A fitted model's guesses for real and hypothetical materials (not simulated directly).

1. cubic potassium lanthanum boride KLa3B24 [Im-3m, no. 229]: ML-r2SCAN enthalpy of formation -0.5 eV per atom
2. junction between AlAsP (6.25% P) and ZnCdS (62.5% Zn) (substrate: GaAs(001)): ML-HSE06+SOC (remark: this method failed a lab check) VBO (first layer − the second layer) 1.0 eV